In solute in Al at 900 K | ML-DFT (r2SCAN) | free energy of segregation to grain boundaries -0.49 eV
NiSi(BO3)2 (R-3, #148), (11-20) surface, from the bulk band edges | ML-r²SCAN+U | ionization potential 8.40 eV
Sr3YHf2F17 (Pna21, #33) | ML-hybrid DFT (HSE06) | electronic permittivity 2.26
Ni3AgAs3 (P63/m, #176) | ML-r²SCAN+rVV10 | plasma frequency 3.71 eV
GaAs/amorphous Hf0.7Ga0.3O1.85 interface | ML-r²SCAN with hybrid band edges (remark: a learned potential made the glass; this method failed a lab check) | electron barrier 1.70 eV
CsK2Na3S7 (P-3m1, #164) | ML-r²SCAN+rVV10 | mean electron mass 0.59 electron masses
Sc3AsCa2 (P-3m1), Ca migration by the vacancy mechanism, path: the easiest | ML-r²SCAN on a learned potential's paths | migration barrier 0.54 eV
Ca16SiSn4Ge3 (Cmcm, #63) | ML-DFT (r2SCAN) | shear modulus 28.8 GPa